Machine-learning estimates, not calculations

estimated r2SCAN+rVV10 gives Cu (111) with an Ir₃Si (001) overlayer a work of separation of 4.23 J m⁻². estimated r2SCAN+rVV10 predicts that ZnTe (110) with a Nb₅Si₃ (110) overlayer (remark: this method failed a lab check: work of separation) has a work of separation of 2.06 J m⁻². estimated r2SCAN+rVV10 gives VFeSb (110) with a LaGaO₃ (100) overlayer a work of separation of 2.25 J m⁻². estimated r2SCAN+rVV10 gives Ti₅Si₃ (101̄1) with a PrHg (110) overlayer a work of separation of 2.34 J m⁻². estimated r2SCAN+rVV10 predicts that TiSi₂ (111) [Fddd] with a MoGe₂ (001) overlayer has a work of separation of 3.11 J m⁻². estimated r2SCAN+rVV10 predicts that Rb₂O (111) with a hexagonal Co (0001) overlayer (remark: this method failed a lab check: work of separation) has a work of separation of 0.66 J m⁻². estimated r2SCAN+rVV10 predicts that ZrIr₃ (111) with a ZrTe (101̄1) overlayer has a work of separation of 3.79 J m⁻². estimated r2SCAN+rVV10 gives Ti₅Si₃ (101̄1) with a W₂B (101) overlayer a work of separation of 5.22 J m⁻². estimated r2SCAN+rVV10 gives Lu (101̄0) with a Cu₂GeTe₃ (121) overlayer a work of separation of 2.86 J m⁻². estimated r2SCAN+rVV10 predicts that P63/mmc Sr(10-10) on C2/m TaAs2(10-1) has a work of separation of 2.17 J m⁻². estimated r2SCAN+rVV10 gives Fm-3m Rh(110) on R-3c LaCuO3(11-20) a work of separation of 3.06 J m⁻². estimated r2SCAN+rVV10 predicts that Ti(0001) on WO3(−101) (monoclinic tungsten trioxide structure) (remark: this method failed a lab check: a work of adhesion's change between two substrates) has a work of separation of 2.57 J m⁻². estimated r2SCAN+rVV10 gives HfRu (110) with a CoPt (001) overlayer a work of separation of 5.01 J m⁻². estimated r2SCAN+rVV10 gives KZnF₃ (110) with a BiFeO₃ (112̄0) overlayer a work of separation of 1.73 J m⁻². estimated r2SCAN+rVV10 predicts that Pd₁₃Te₃ (111) with a Nb₅N₆ (0001) overlayer has a work of separation of 2.99 J m⁻². estimated r2SCAN+rVV10 predicts that I4/mmm WSi2(001) on F-43m AgI(100) (remark: this method failed a lab check: work of separation) has a work of separation of 0.87 J m⁻².